Output of a DFT surrogate for possibly hypothetical materials (not simulated directly):

| formula | theory | remark | Ec − EF at the interface [eV] |
|---|---|---|---|
| ScZn/α-Ga₂O₃(11-20) interface | ML-r2SCAN with HSE06 band edges | this method failed a lab check | 0.28 |
| VIr/AlN(10-10) interface | ML-r2SCAN with HSE06 band edges | this method failed a lab check | 2.80 |
| MoIr3 on AlGaN2(10-10) | ML-r2SCAN with HSE06 band edges | this method failed a lab check | 2.13 |
| ZrPt₃/diamond(100) interface | ML-r2SCAN with HSE06 band edges | this method failed a lab check | 4.37 |
| VB/ZnO(000-1) interface | ML-r2SCAN with HSE06 band edges | this method failed a lab check | -0.14 |
| Sc₃FeC₄/Si(100) interface | ML-r2SCAN with HSE06 band edges | this method failed a lab check | 0.21 |
| Mo/O-terminated diamond(111) interface | ML-r2SCAN with HSE06 band edges | this method failed a lab check | 3.30 |
| AuGa/SiGe(110) interface | ML-r2SCAN with HSE06 band edges | this method failed a lab check | 0.87 |
| ZrCr₂/GaN(0001) interface | ML-r2SCAN with HSE06 band edges | this method failed a lab check | 0.57 |
| RhSn/β-Ga₂O₃(100) interface | ML-r2SCAN with HSE06 band edges | this method failed a lab check | 0.58 |
| Au2Ga on ZnS(001) | ML-r2SCAN with HSE06 band edges | this method failed a lab check | 1.51 |
| Ru2P on Cd2SeTe(110) | ML-r2SCAN with HSE06 band edges | this method failed a lab check | -0.04 |